Compound & Symmetry & Functional & Reflectance in the transparent region below the gap \\
\hline
Y2Ag2O3Se & C2 & ML-r2SCAN and r2SCAN+rVV10 & 0.17 \\